melt-quenched amorphous Te0.35Sb0.31Ge0.18S0.16 / ML-r2SCAN meta-GGA (remark: a learned potential made the glass) / low-frequency dielectric constant 34.6
ordered KSe0.75S0.25 [P3m1, trigonal] / ML-r2SCAN meta-GGA / rigidity modulus 8.5 GPa